Values estimated by a neural network (not calculations).

With ML-r2SCAN+rVV10, we obtain for a neutral S vacancy in Bi2In2S5 (P-3m1) (S-rich) an E$_{form}$ of 1.48 eV.
With ML-r2SCAN+rVV10 with HSE06 band edges, we obtain for the BaNb$_{2}$O$_{6}$(001)/tetragonal PbTiO$_{3}$(100) interface a VBO (BaNb$_{2}$O$_{6}$ relative to PbTiO$_{3}$) of -1.43 eV.